A fitted model's guesses for known or invented materials (not simulated directly).

Crystal, Symmetry, Method, Result
CuSrF5, C2/c, "ML-r²SCAN, quasi-harmonic to first order", r2SCAN-calculated average linear thermal expansivity at T = 300 K 13.9 ppm/K
NbBeO3, P1, ML-HSE06 hybrid DFT, predicted bandgap energy 1.41 eV